{"formula": "Nb3Fe", "sg": "Cmcm, orthorhombic", "case": "(111) slab", "xc": "ML-r2SCAN meta-GGA", "vacuum work function [eV]": 4.0}
{"formula": "InGaAs (In fraction 0.1875)/InAlAs (In fraction 0.125) heterojunction (substrate: InP(001))", "xc": "ML-HSE06 with spin–orbit coupling", "remark": "this method failed a lab check", "valence band offset ΔEv (positive if lower in In0.125Al0.875As) [eV]": 0.5}
{"formula": "ML h-BN/Ru (10-10)", "xc": "ML-r2SCAN+rVV10 with HSE06 band edges", "remark": "this method failed a lab check", "electron Schottky barrier [eV]": 2.4}
{"formula": "Cs3ScS3", "sg": "C2/m, monoclinic", "xc": "ML-HSE06 hybrid DFT", "estimated bandgap [eV]": 3.7}